{"compound": "Be4NaP3", "space_group": "R-3m", "method": "ML-r²SCAN shifted to the HSE06 gap", "static index of refraction (electronic only)": 2.80}
{"compound": "lithium antimonate", "space_group": "P-1", "method": "ML-r²SCAN shifted to the HSE06 gap", "static index of refraction (electronic only)": 1.81}
{"compound": "AlCaON", "space_group": "Pca2_1", "method": "ML-r²SCAN shifted to the HSE06 gap", "static index of refraction (electronic only)": 1.93}
{"compound": "SnSr3S4", "space_group": "R3m", "method": "ML-r²SCAN shifted to the HSE06 gap", "static index of refraction (electronic only)": 2.49}
{"compound": "C6H4Cl4GaNOTe", "space_group": "P-1", "method": "ML-r²SCAN+rVV10 shifted to the HSE06 gap", "static index of refraction (electronic only)": 2.01}
{"compound": "ZnLu2Tm2O7", "space_group": "C2/c", "method": "ML-r²SCAN+rVV10 shifted to the HSE06 gap", "static index of refraction (electronic only)": 1.94}
{"compound": "HfLaSbO5", "space_group": "Pca2_1", "method": "ML-r²SCAN shifted to the HSE06 gap", "static index of refraction (electronic only)": 2.13}
{"compound": "FrH12PbI3N4", "space_group": "Pnma", "method": "ML-r²SCAN+rVV10 shifted to the HSE06 gap", "static index of refraction (electronic only)": 1.91}